Estimates, from a fitted model

# ML-estimated formation energy [eV atom⁻¹]; ML-estimated Debye temperature θ_D [kelvins]; ML-estimated Young's modulus [GPa]
CuPO5Ag3, -1.2 233 48
Fe5Pb3, 0.17 216 90
K2CeI5, -1.7 120 17
CsBrO2F2, -1.2 155 17
PAg [Pm-3m], 0.02 226 61
Li2CuF4, -2.6 456 78
GdAgF4, -3.3 270 68
Na2ZnPdO4, -1.4 450 140
Al1.76Cu0.24Nb [P63/mmc], -0.42 493 230
YbNbS4, -1.5 272 75
GdBi7O12 [I212121], -1.6 253 80
CsH8N3 [C222_1], -0.27 271 24
Pd2Ge, -0.55 255 120
ordered Al0.7In0.3N, -1.1 661 250
EuSn4, -0.45 181 55
Sr3Sm2Ti6SeO17, -3.4 486 200
TlAg2Te2, -0.16 115 28
ZrAu2, -0.62 223 130
YAl6O12 [R3c], -3.5 840 320
Zn3CoSbAs2, -0.25 284 110
IrSe3, -0.40 277 150
Y2In17, -0.26 157 39
NNaOTi, -2.0 510 140
NbAl1.22Cu0.78, -0.40 439 230